A fitted model's guesses for real and hypothetical materials (not calculations):

With an ML model of the study of adsorption in HSE06 (starting from r²SCAN's structures), we obtain for a (001) slab of ZnFe7 (space group I4/mmm, No. 139) an energy of sulfur adsorption with the Heyd–Scuseria–Ernzerhof (HSE06) functional of -2.70 eV.
With ML-RPBE, we obtain for a (010) slab of CdPd2La2 (space group Cmmm, No. 65) an energy of hydrogen adsorption with the revised Perdew–Burke–Ernzerhof (RPBE) functional of -0.38 eV.
With ML-RPBE, we obtain for a (111) slab of Y2H3 (space group P42/mcm, No. 132) an energy of hydrogen adsorption with the revised Perdew–Burke–Ernzerhof (RPBE) functional of -0.64 eV.
With ML-r2SCAN meta-GGA, we obtain for a (10-2) slab of Cs3Sb3Pd4Pt2 (space group P21/m, No. 11) a ΔE_CO* (r2SCAN) of -1.52 eV.
With an ML model of the study of adsorption in HSE06 (starting from r²SCAN's structures), we obtain for a (310) slab of Zr4MoN5 (space group I4/m, No. 87) an E_ads of OH (HSE06) of -1.45 eV.
With ML-RPBE, we obtain for a (20-1) slab of FeTi2Ge2 (space group C2/m, No. 12) a RPBE adsorption energy of CO of -1.28 eV.
Calculations on a (110) slab of NiCo2P (space group Fm-3m, No. 225) with ML-RPBE yield an energy of hydrogen adsorption with the revised Perdew–Burke–Ernzerhof (RPBE) functional of -0.55 eV.
Calculations on a (103) slab of Ru2PuSi2 (space group I4/mmm, No. 139) with ML-RPBE yield an energy of sulfur adsorption with the revised Perdew–Burke–Ernzerhof (RPBE) functional of -1.97 eV.
Calculations on a (101) slab of La4Sn3GeBi3Sb (space group Cmcm, No. 63) with ML-RPBE yield an energy of carbon adsorption with the revised Perdew–Burke–Ernzerhof (RPBE) functional of 3.43 eV.
With an ML model of the study of adsorption in HSE06+D4 (starting from r²SCAN's structures), we obtain for a (0001) slab of Mo6CaTe6 (space group P-6, No. 174) a H adsorption energy (HSE06+D4) of 0.10 eV.
With ML-RPBE, we obtain for a (10-11) slab of Au2MgBaSi2 (space group P-3m1, No. 164) an energy of hydrogen adsorption with the revised Perdew–Burke–Ernzerhof (RPBE) functional of -0.17 eV.
Calculations on a (10-14) slab of PtLaP (space group P63/mmc, No. 194) with ML-RPBE yield an energy of hydrogen adsorption with the revised Perdew–Burke–Ernzerhof (RPBE) functional of -0.64 eV.
With ML-RPBE, we obtain for a (100) slab of Mo3KSe3 (space group I-4m2, No. 119) an energy of nitrogen adsorption with the revised Perdew–Burke–Ernzerhof (RPBE) functional of 1.65 eV.
With ML-RPBE, we obtain for a (10-12) slab of La3Ra2Cs6As22 (space group P-31c, No. 163) an energy of chlorine adsorption with the revised Perdew–Burke–Ernzerhof (RPBE) functional of -1.42 eV.
With ML-RPBE, we obtain for the (110) surface of BaIr2GaP (space group I4mm) an energy of oxygen adsorption with the revised Perdew–Burke–Ernzerhof (RPBE) functional of -0.40 eV.
With ML-RPBE, we obtain for the (010) surface of U2Ni6Ge (space group C2/m) an energy of hydrogen adsorption with the revised Perdew–Burke–Ernzerhof (RPBE) functional of -0.64 eV.
With ML-RPBE, we obtain for a (01-11) slab of SrTiIn6SiPt (space group P-3, No. 147) an energy of nitrogen adsorption with the revised Perdew–Burke–Ernzerhof (RPBE) functional of -0.54 eV.
With ML-RPBE, we obtain for a (0001) slab of Nd3P2Se (space group P-3m1, No. 164) an energy of oxygen adsorption with the revised Perdew–Burke–Ernzerhof (RPBE) functional of -1.80 eV.
Calculations on a (100) slab of C15 Pt2Pr with ML-RPBE yield an energy of carbon adsorption with the revised Perdew–Burke–Ernzerhof (RPBE) functional of 2.48 eV.
Calculations on the (001) surface of Y5Au (space group C2/m) with ML-r2SCAN meta-GGA yield a ΔE_HCOO* (r2SCAN) of -3.88 eV.
Calculations on a (10-10) slab of Zn2Sr (space group P63/mmc, No. 194) with ML-r2SCAN meta-GGA yield an adsorption energy E_ads of C at the r2SCAN level of 2.96 eV.
Calculations on the (010) surface of Zn12InZrTi4O7N11 (space group Pc) with an ML model of the study of adsorption in HSE06 (starting from r²SCAN's structures) yield an E_ads of OH (HSE06) of 0.67 eV.
Calculations on a (101) slab of TiGaN (space group P4/nmm, No. 129) with ML-r2SCAN meta-GGA yield an adsorption energy E_ads of S at the r2SCAN level of -1.90 eV.
Calculations on a (11-28) slab of Zr4ZnC3 (space group P63/mmc, No. 194) with ML-RPBE yield an energy of hydrogen adsorption with the revised Perdew–Burke–Ernzerhof (RPBE) functional of -0.99 eV.